Estimates for ideal, clean interfaces

We ran ML-r2SCAN+rVV10 on a film of cubic Cu3VS4(110) on tetragonal ZrO2(100) and found that its work of separation W_sep is 0.9 J/m².
We ran ML-r2SCAN+rVV10 on a film of tetragonal MoSi2(110) on orthorhombic SrGa2Te4(110) (remark: this method failed a lab check: work of separation) and found that its work of separation W_sep is 1.2 J/m².
When a film of cubic Nb3Sn(110) on cubic K2S(110) is calculated with ML-r2SCAN+rVV10 (remark: this method failed a lab check: work of separation), the work of separation W_sep is 1.4 J/m².
When a film of tetragonal Sn(101) on tetragonal ScVO4(100) is calculated with ML-r2SCAN+rVV10 (remark: this method failed a lab check: work of separation), the work of separation W_sep is 0.5 J/m².